Approximate values from a learned model (not simulated directly).

ML-r²SCAN run on Sr2Bi2O5 (P21/c, #14), temperature: 300 K finished: isotopically pure lattice thermal conductivity = 1.62 W/(m K)